AgAlTeSe in I212121, orthorhombic, neutral V_Ag, Ag-rich chemical potentials by ML-r2SCAN+rVV10 => E_form 0.66 eV
manganese iridium oxide MnIr2O5 in P21, monoclinic, neutral V_O, O-rich chemical potentials by ML-r2SCAN+U => E_form 3.21 eV
lanthanum technetium silicide LaTcSi in P4/nmm, tetragonal, neutral V_Tc, Tc-rich chemical potentials by ML-r²SCAN => E_form 1.72 eV
Rh3Ir2Zn intermetallic in P4/mmm, tetragonal, neutral V_Ir, Ir-rich chemical potentials by ML-r²SCAN => E_form 1.36 eV